# Output of a DFT surrogate

Q: What does ML-r2SCAN+rVV10 give for non-crystalline La–Zr–Hf–O–N (15.9 at.% La, 11.5 at.% Zr, 9.6 at.% Hf, 56.7 at.% O and 6.3 at.% N) (remark: a learned potential made the glass)?
A: The tensile modulus is 107 GPa.

Task: estimate the ML-r2SCAN+rVV10 result for amorphous Si46Ge23B31 (remark: a learned potential made the glass).
Answer: tensile modulus 109 GPa

Q: What does ML-r2SCAN+rVV10 give for non-crystalline Al–Si–Sc–O–N (24 at.% Al, 10 at.% Si, 9.6 at.% Sc, 28.2 at.% O and 28.2 at.% N) (remark: a learned potential made the glass)?
A: The tensile modulus is 173 GPa.

Task: estimate the ML-DFT-r2SCAN result for a-MoSi (atomic ratio Mo:Si = 73:27) (remark: a learned potential made the glass; the modulus is about 15% above a fully relaxed glass's).
Answer: tensile modulus 203 GPa